Estimated by a model fitted to DFT

β-Ta2N(11-2-1)/Td-WTe2(001) | surrogate r2SCAN+rVV10 | separation work: 1.2 J m-2
I4/mcm Hf2Si(101) on Fm-3m Al(110) | surrogate r2SCAN+rVV10 | separation work: 3.1 J m-2
Pm-3m LuMg(110) on Im-3m Ta(110) | surrogate r2SCAN+rVV10 | separation work: 3.1 J m-2
cubic ZnSe(110)/tetragonal ScVO4(101) | surrogate r2SCAN+rVV10 | separation work: 0.5 J m-2
tetragonal Mo2B(101)/B2 TiRe(110) | surrogate r2SCAN+rVV10 | separation work: 5.6 J m-2
Pm-3m RuAl(110) on Pm-3m LaPd3(100) | surrogate r2SCAN+rVV10 | separation work: 3.6 J m-2
NaCl-type ThGe(100)/hexagonal BaAgP(10-10) | surrogate r2SCAN+rVV10 (remark: this method failed a lab check: work of separation) | separation work: 1.3 J m-2
W(110) coating on PtCoO2(01−12) | surrogate r2SCAN+rVV10 (remark: this method has passed no lab check, and failed one on pairs that react) | ideal work of separation (W_sep): 4 J m-2
CsCl-type TbZn(100)/orthorhombic V2C(110) | surrogate r2SCAN+rVV10 | separation work: 3.9 J m-2
P-421c Pd4Se(110) on P3121 GeO2(10-10) | surrogate r2SCAN+rVV10 (remark: this method failed a lab check: work of separation) | separation work: 2.2 J m-2
Nb(110) on HfSi2(101) (C49 structure) | surrogate r2SCAN+rVV10 (remark: this method has passed no lab check, and failed one on pairs that react) | ideal work of separation (W_sep): 3.9 J m-2
cubic Sr3SnO(100)/D03 LaMg3(100) | surrogate r2SCAN+rVV10 | separation work: 1.5 J m-2
orthorhombic Hf3AlN(010)/B2 HoRh(100) | surrogate r2SCAN+rVV10 | separation work: 4.8 J m-2
Mg(0001) coating on PtCoO2(11−20) | surrogate r2SCAN+rVV10 (remark: this method has passed no lab check, and failed one on pairs that react) | ideal work of separation (W_sep): 2.8 J m-2
cubic TiN(100)/tetragonal FePt(101) | surrogate r2SCAN+rVV10 | separation work: 2 J m-2
tetragonal Ta5Si3(101)/L12 NbIr3(111) | surrogate r2SCAN+rVV10 | separation work: 5 J m-2